{"compound": "In4Co5", "space_group": "I4/mmm", "method": "ML-DFT-PBEsol", "electron-phonon resistivity at 300 K [micro-ohm cm]": 18}
{"compound": "Mn4GaBi4Se13", "space_group": "F-43m", "method": "ML-DFT-r2SCAN", "formation energy per atom [eV per atom]": -0.6}
{"compound": "BiTlK2F6", "space_group": "R3", "method": "ML-DFT-r2SCAN", "effective hole mass [mₑ]": 1.7}
{"compound": "LiNO3", "space_group": "R3c", "system": "at 300 K", "method": "ML-DFT-r2SCAN", "monoisotopic lattice thermal conductivity [W/m·K]": 2.6}
{"compound": "TiNGa", "space_group": "P-3m1", "method": "ML-r2SCAN, quasi-harmonic to first order", "mean linear thermal expansion coefficient at 300 K from r2SCAN [ppm/°C]": 10}
{"compound": "aluminum", "space_group": "P6/mmm", "system": "isolated S solute atom", "method": "ML-DFT-r2SCAN", "solution enthalpy referenced to the pure solute element [eV]": 0.7}
{"compound": "Sn2YLa3(100) slab", "space_group": "Ibam", "method": "ML-DFT-PBEsol", "E_surf [J/m^2]": 0.9}
{"compound": "PbHfO3/PbZr0.25Sn0.75O3 interface grown on SmScO3(001)", "method": "an ML model of a dielectric-dependent hybrid with spin–orbit coupling", "remark": "this method failed a lab check", "conduction band discontinuity ΔEc (positive if higher in PbZr0.25Sn0.75O3) [eV]": -0.3}
{"compound": "ZnSe/Al0.375Ga0.625As0.75P0.25 on GaAs(001)", "method": "ML-HSE06 with spin–orbit coupling", "remark": "this method failed a lab check", "valence band discontinuity ΔEv (positive if higher in ZnSe) [eV]": -0.7}
{"compound": "Nd3IrO6", "space_group": "R-3", "system": "O vacancy", "method": "ML-DD-RSH-CAM", "remark": "further charges may be stable; 4f levels left out", "trap level Et − Ev (+/0) [eV]": 1.7}
{"compound": "TiB2(0001)/InF3(0001) interface", "method": "ML-r2SCAN+rVV10", "remark": "this method failed a lab check", "separation work [J/m^2]": 3.6}
{"compound": "amorphous Si0.19Sb0.09Te0.12Se0.6", "method": "an ML model of a learned potential", "density ρ [g/cm³]": 4.0}